A fitted model's guesses for materials that may not exist (not first-principles results).

[ML-HSEsol] CaSiB6As2P [I-42d]: estimated E_gap = 1.01 eV
[ML-HSE] Hf4CoN2 [Cmcm]: estimated E_gap = 0.00 eV
[ML-HSE] C24H16O4 [C2]: estimated E_gap = 3.47 eV
[ML-HSE] La2Ni3PtP4 [P-4m2]: estimated E_gap = 0.00 eV
[ML-HSE] SrEuF4 [P4/mmm]: estimated E_gap = 2.79 eV
[ML-DD-r2SCANH with spin-orbit coupling] La2Zr2O5S2 [I4/mmm]: estimated E_gap = 3.78 eV
[ML-HSE] Rb2SiO3 [Cmcm]: estimated E_gap = 5.44 eV
[ML-HSE] Ba2H3F [Pmc21]: estimated E_gap = 4.23 eV